F5Sb (I4/m, no. 87) by ML-r2SCAN shifted to the HSE06 gap+SOC → direct optical absorption onset E_onset at 1 μm⁻¹ 6.17 eV